Estimates, from a fitted model

Columns: ML-estimated band gap [eV]; ML-estimated Young's modulus E [gigapascals]
AsIrS | 1.62, 273
ReCl$_{3.8}$Br$_{0.2}$ | 1.40, 21.5
GaP$_{0.91}$Bi$_{0.09}$ | 1.68, 121
AuO$_{10}$V$_{2}$YbZr | 2.62, 115
As$_{4}$Pb$_{12}$W$_{3}$O$_{31}$ | 3.49, 58
K$_{8}$CdAg$_{12}$Se$_{11}$ | 1.50, 37.3
B$_{0.6}$C$_{0.4}$N | 4.87, 131
Zn$_{1.4}$Pd$_{0.0005}$O$_{0.5995}$ | 1.46, 75
trigonal Zn$_{0.05}$Hg$_{0.95}$S [P3$_{1}$21] | 1.76, 36.7
Cu1.04Tl0.96ZnSnSe4 | 1.09, 48.1
chalcopyrite BeGeAs$_{2}$ | 1.44, 128
HCo$_{0.69}$Mg$_{0.31}$O$_{2}$ | 1.86, 161
tetragonal GaRuS$_{6}$Sb [P4$_{2}$nm] | 1.40, 64
CuIn$_{0.89}$Al$_{0.11}$S$_{2}$ | 1.60, 71
tetragonal BaEu$_{2}$S$_{0.5}$PtO$_{4.5}$ [P$\bar{4}$b2] | 1.35, 125
Er0.08Ti0.92S2 | 0.71, 68
K2Ge(MnTe3)2 [P21/c] | 0.96, 22.0
Hg$_{0.75}$Fe$_{0.25}$Te | 0.43, 39.7
Ba$_{3}$Gd$_{2}$O$_{5}$Se | 3.51, 98
Cu$_{1.85}$Zn$_{1.045}$Mn$_{0.055}$SnS$_{4.1}$ | 1.51, 75
tetragonal SmSbYO$_{4}$Cl [P4/mmm] | 2.75, 99
B$_{0.77}$Ga$_{0.23}$N | 5.54, 467
HfS$_{0.74}$Se$_{1.26}$ | 1.44, 61
ZnSiAg$_{2}$Te$_{4}$ | 1.60, 45.8